Surrogate-model predictions for possibly hypothetical materials (not calculations).

We ran ML-r2SCAN+rVV10 with HSE06 band edges on a ZrO2(100) [P42/nmc]/ZrS3(001) [P21/m] stack and found that its valence band offset E_v(ZrO2) − E_v(ZrS3) is 0.21 eV.
We ran ML-r2SCAN+rVV10 with HSE06 band edges on I4/mmm KAgO(110) on P63/mmc BN(0001) and found that its valence band offset E_v(KAgO) − E_v(BN) is 2.34 eV.